Machine-learning estimates for real and hypothetical materials.

| Compound | Symmetry | System | Method | Remark | Result |
|---|---|---|---|---|---|
| YZrONSe | P-3m1 | - | ML-hybrid DFT (HSE06) | - | predicted band gap 1.57 eV |
| NaAg9Zn3 | C2/m | (0 0 1)-oriented surface | ML-DFT (r2SCAN) | - | adsorption energy of NH3 by r2SCAN -0.69 eV |
| junction between Al0.5625Ga0.4375P and AlAs0.0625P0.9375 on a (001) In0.0625Al0.9375P substrate | - | - | ML-HSE06+SOC | this method failed a lab check | hole barrier from the first layer into the second 0.24 eV |
| NbPt2 on top of H-terminated diamond (110) | - | - | ML-DFT (r2SCAN) | - | interface energy 1.29 J/m² |
| SrGa2Te2Se2 | Cccm | at 300 K | ML-r2SCAN+rVV10 | - | isotopically pure lattice thermal conductivity 1.60 W/(m K) |
| single-layer HfS2 contacted by Au (111) | - | - | ML-r2SCAN+rVV10 with HSE06 band edges | this method failed a lab check | electron barrier 0.31 eV |
| Na3AlRu2Si2O12 | I41/acd | - | ML-DFT (r2SCAN) | without LO-TO splitting | highest zone-center phonon frequency 982 cm-1 |
| GePdS4 | C2/m | (1 3 1)-oriented surface, from the bulk band edges | ML-hybrid DFT (HSE06) | - | ionization energy 6.50 eV |
| SrCaNiF6 | P-31c | - | ML-r2SCAN+U | - | hole mass 36 m_e |
| Mn3TiO8 | Cmmm | - | ML-hybrid DFT (HSE06) | - | predicted band gap 2.02 eV |
| VZn2GeW3O13 | I212121 | - | ML-r2SCAN+U | - | mean electron effective mass 4.4 m_e |
| amorphous lanthanum silicon boron oxide (La0.47Si0.33B0.2O1.665) | - | - | ML-r2SCAN+rVV10 | a learned potential made the glass | Young's modulus 72 GPa |
| V3Pd on amorphous HfSiO4 | - | - | ML-DFT (r2SCAN) | a learned potential made the glass; this method failed a lab check | effective work function 4.25 eV |
| K6PdI4 | R-3c | (11-20)-oriented surface | ML-r2SCAN+rVV10 | - | ionization energy 2.86 eV |
| a-Te-As-Se-Si (30 at.% As, 19 at.% Se and 16 at.% Si, balance Te) | - | - | ML-r2SCAN+D3 | a learned potential made the glass | predicted gap without tail states 1.37 eV |
| cobalt | Pm-3n | isolated Ag solute atom | ML-DFT (r2SCAN) | - | heat of solution from its element 1.52 eV |
| Y6IrCu2C | P-62m | - | ML-DFT (r2SCAN) | - | formation energy -0.37 eV/atom |
| junction between AlP0.375Sb0.625 and Cd0.3125Mg0.6875S0.125Se0.875 on a (110) In0.8125Ga0.1875P substrate | - | - | ML-HSE06+SOC | this method failed a lab check | hole barrier from the first layer into the second 1.75 eV |
| Ag2CuPSe4 | I-4 | H interstitial | an ML model of the study of a defect (r2SCAN, against HSE06's band edges) | further charges may be stable | defect's formation energy in mid-gap, under the growth that favours it 1.51 eV |
| PtF4 | Fdd2 | O on F's site | ML-DD-RSH-CAM | further charges may be stable | transition level above valence band (0/-1) 4.41 eV |
| Sc3RuC4 on AlP(110) | - | - | ML-r2SCAN with HSE06 band edges | this method failed a lab check | electron barrier 0.48 eV |
| a-AlZrHfON (25 at.% Al, 11.4 at.% Zr, 5.9 at.% Hf, 28.8 at.% O and 28.8 at.% N) | - | - | ML-r2SCAN+rVV10 | a learned potential made the glass | Young's modulus 167 GPa |
| TlMgBrCl4 | Pnma | - | ML-HSEsol | - | static dielectric constant 7.7 |
| junction between β-Al0.5In0.5GaO3 and β-In0.25Ga1.75O3 on a (001) β-Ga2O3 substrate | - | - | an ML model of a dielectric-dependent hybrid+SOC | this method failed a lab check | hole barrier from the first layer into the second 0.21 eV |